ML-r²SCAN+rVV10 gives BaGa2Se4 (#66) a volume of 28.8 Å³ per atom.

ML-r²SCAN predicts that Ru3AlSi2P (#51) has a volume of 13.3 Å³ per atom.

ML-r²SCAN gives Ag3AsTe2S2 (#31) a volume of 26.4 Å³ per atom.

ML-r²SCAN+rVV10 predicts that Ac2PtSe3 (#62) has a volume of 27.0 Å³ per atom.

ML-r²SCAN gives K2Sc2AlGaTe2 (#194) a volume of 28.7 Å³ per atom.

ML-HSE06 predicts that BAsO4 (#15) has a volume of 11.7 Å³ per atom.

ML-r²SCAN+U predicts that LiCo2Mo2O10H3 (#12) has a volume of 11.0 Å³ per atom.

ML-r²SCAN+rVV10 predicts that As2SeS2 (#14) has a volume of 24.4 Å³ per atom.